NpPa4O10 (space group R-3m, rhombohedral)
functional: ML-HSE
predicted band gap: 0.0 eV

Ga2AsP(112) [P-4m2] [zincblende (110)]/Te2SO7(010) [Pmn21] stack
functional: ML-r2SCAN+rVV10 with HSE06 band edges
VBO (Ga2AsP relative to Te2SO7): 4.1 eV